Surrogate-model predictions for known or invented materials (not simulated directly).

When Cs6K8TlCl15 [Cm] is calculated with ML-r2SCAN+rVV10, the second-order elastic constant C13 is 12 GPa.
When Sr6Se5S [C2/m, monoclinic] is calculated with ML-r2SCAN+rVV10, the shear wave velocity is 2.69 km/s.
When Pna21 CdP2(100) on R-3 ZnSnF6(01-12) is calculated with ML-r2SCAN+rVV10 with HSE06 band edges, the conduction band offset ΔE_c (positive if lower in ZnSnF6) is 1.29 eV.
When Ti5Co [P4/m] is calculated with ML-r²SCAN, the reflectivity (633 nm) is 53.7 %.